Values estimated by a neural network for materials that may not exist:

[ML-r2SCAN+rVV10] Co(0001) coating on N-ended ε-Fe2N-structured Ta2N(−12−11) (remark: this method failed a lab check): effective work of adhesion min(W_sep, 2γ_metal) = 3.6 J m-2
[ML-r2SCAN+rVV10] Ni(001) coating on Mn5Si3-structured Ti5Si3(10−10) (remark: this method failed a lab check): effective work of adhesion min(W_sep, 2γ_metal) = 4.8 J m-2
[ML-r2SCAN+rVV10] Pd(111) coating on tungsten carbide-structured MoC(10−11) (remark: this method failed a lab check): effective work of adhesion min(W_sep, 2γ_metal) = 3.8 J m-2
[ML-r2SCAN+rVV10] AgMg(110) coating on N-ended TaN(0001) (tungsten carbide type) (remark: this method failed a lab check): effective work of adhesion min(W_sep, 2γ_metal) = 2.2 J m-2
[ML-r2SCAN+rVV10] Sc(0001) on TiN(110) (rock salt structure) (remark: this method failed a lab check): effective work of adhesion min(W_sep, 2γ_metal) = 3.0 J m-2
[ML-r2SCAN+rVV10] Cr(110) coating on W-ended CuAl2-structured W2B(001) (remark: this method failed a lab check): effective work of adhesion min(W_sep, 2γ_metal) = 5 J m-2
[ML-r2SCAN+rVV10] Au(111) on Y2O3(110) (bixbyite structure) (remark: this method failed a lab check): effective work of adhesion min(W_sep, 2γ_metal) = 1.0 J m-2
[ML-r2SCAN+rVV10] Ag(111) on SiC(10−10) (4H structure) (remark: this method failed a lab check): effective work of adhesion min(W_sep, 2γ_metal) = 2.1 J m-2
[ML-r2SCAN+rVV10] TiN(001) coating on rutile-structured SnO2(110) (remark: this method failed a lab check): effective work of adhesion min(W_sep, 2γ_metal) = 1.8 J m-2
[ML-r2SCAN+rVV10] TiAl(101) coating on rock salt-structured TiC(001) (remark: this method failed a lab check): effective work of adhesion min(W_sep, 2γ_metal) = 3.0 J m-2
[ML-r2SCAN+rVV10] Mg(0001) on CaO(001) (rock salt structure) (remark: this method failed a lab check): effective work of adhesion min(W_sep, 2γ_metal) = 0.5 J m-2
[ML-r2SCAN+rVV10] CoAl(110) coating on ZrO2-ended cubic perovskite-structured BaZrO3(001) (remark: this method failed a lab check): effective work of adhesion min(W_sep, 2γ_metal) = 1.2 J m-2
[ML-r2SCAN+rVV10] Sn(100) coating on C40-structured TaSi2(10−11) (remark: this method failed a lab check): effective work of adhesion min(W_sep, 2γ_metal) = 1.2 J m-2
[ML-r2SCAN+rVV10] Ag(001) on BeO(10−10) (wurtzite structure) (remark: this method failed a lab check): effective work of adhesion min(W_sep, 2γ_metal) = 0.6 J m-2
[ML-r2SCAN+rVV10] CuAu(101) coating on Al-ended 211 MAX-structured Ti2AlN(0001) (remark: this method failed a lab check): effective work of adhesion min(W_sep, 2γ_metal) = 2.9 J m-2
[ML-r2SCAN+rVV10] Re(0001) coating on matlockite-structured LaOBr(001) (remark: this method failed a lab check): effective work of adhesion min(W_sep, 2γ_metal) = 0.5 J m-2
[ML-r2SCAN+rVV10] CuPd(110) on Ta-ended Ta2N(10−11) (ε-Fe2N structure) (remark: this method failed a lab check): effective work of adhesion min(W_sep, 2γ_metal) = 3.9 J m-2
[ML-r2SCAN+rVV10] V(110) coating on calcite-structured MgCO3(10−14) (remark: this method failed a lab check): effective work of adhesion min(W_sep, 2γ_metal) = 1.0 J m-2
[ML-r2SCAN+rVV10] Rh(111) on Mo2C(101) (ζ-Fe2N structure) (remark: this method failed a lab check): effective work of adhesion min(W_sep, 2γ_metal) = 4.5 J m-2
[ML-r2SCAN+rVV10] Nb(110) on B-ended Mo2B(001) (CuAl2 structure) (remark: this method failed a lab check): effective work of adhesion min(W_sep, 2γ_metal) = 5 J m-2
[ML-r2SCAN+rVV10] Pd(111) coating on rock salt-structured TiN(110) (remark: this method failed a lab check): effective work of adhesion min(W_sep, 2γ_metal) = 3.7 J m-2
[ML-r2SCAN+rVV10] Ag(111) on YAlO3(100) (orthorhombic perovskite structure) (remark: this method failed a lab check): effective work of adhesion min(W_sep, 2γ_metal) = 0.9 J m-2
[ML-r2SCAN+rVV10] Sn(100) on ZrO2(110) (polar orthorhombic hafnia structure) (remark: this method failed a lab check): effective work of adhesion min(W_sep, 2γ_metal) = 0.8 J m-2
[ML-r2SCAN+rVV10] Pd(001) coating on Sc-ended aluminium diboride-structured ScB2(11−21) (remark: this method failed a lab check): effective work of adhesion min(W_sep, 2γ_metal) = 3.9 J m-2
[ML-r2SCAN+rVV10] Ru(0001) coating on TiO2(101) (anatase type) (remark: this method failed a lab check): effective work of adhesion min(W_sep, 2γ_metal) = 1.3 J m-2
[ML-r2SCAN+rVV10] Ni(001) coating on FeSi-structured RhSi(001) (remark: this method failed a lab check): effective work of adhesion min(W_sep, 2γ_metal) = 3.9 J m-2
[ML-r2SCAN+rVV10] Ca(111) coating on B-ended aluminium diboride-structured VB2(0001) (remark: this method failed a lab check): effective work of adhesion min(W_sep, 2γ_metal) = 1.1 J m-2
[ML-r2SCAN+rVV10] K(110) coating on rhombohedral trifluoride-structured AlF3(11−20) (remark: this method failed a lab check): effective work of adhesion min(W_sep, 2γ_metal) = 0.25 J m-2
[ML-r2SCAN+rVV10] K(110) coating on FeSi-structured CoSi(001) (remark: this method failed a lab check): effective work of adhesion min(W_sep, 2γ_metal) = 0.26 J m-2
[ML-r2SCAN+rVV10] Pd(111) coating on WC-ended ζ-Fe2N-structured W2C(110) (remark: this method failed a lab check): effective work of adhesion min(W_sep, 2γ_metal) = 3.7 J m-2
[ML-r2SCAN+rVV10] Ag(001) coating on rock salt-structured TiC(110) (remark: this method failed a lab check): effective work of adhesion min(W_sep, 2γ_metal) = 2.4 J m-2
[ML-r2SCAN+rVV10] Co(0001) coating on Ru-ended caesium chloride-structured RuSi(111) (remark: this method failed a lab check): effective work of adhesion min(W_sep, 2γ_metal) = 3.7 J m-2